Estimates for ideal, clean interfaces

estimated r²SCAN+rVV10 run on PaN(100) on a GeS(100) substrate (remark: this method failed a lab check: work of separation) finished: work of separation = 1.6 J m-2
estimated r²SCAN+rVV10 run on CoAl(110) on a KrF2(101) substrate (remark: this method failed a lab check: work of separation) finished: work of separation = 5.2 J m-2
estimated r²SCAN+rVV10 run on AlB2-type YSi2(10-10) on a DyNiSb(100) substrate (remark: this method failed a lab check: work of separation) finished: work of separation = 2.2 J m-2
estimated r²SCAN+rVV10 run on Pnma SrTa2O6(100) on Pm-3m SrTiO3(100) finished: work of separation = 1.4 J m-2
estimated r²SCAN+rVV10 run on MnAs(10-10) on a TaIr3(100) substrate finished: work of separation = 3.4 J m-2
estimated r²SCAN+rVV10 run on Fm-3m ThGe(100) on R-3 Ba2BiSbO6(01-12) (remark: this method failed a lab check: work of separation) finished: work of separation = 1.2 J m-2
estimated r²SCAN+rVV10 run on Co2Si(001) on a ThRh3(111) substrate finished: work of separation = 4 J m-2
estimated r²SCAN+rVV10 run on film of Cu(001) on HfSi(210) (remark: this method has passed no lab check, and failed one on pairs that react) finished: work of separation = 3.2 J m-2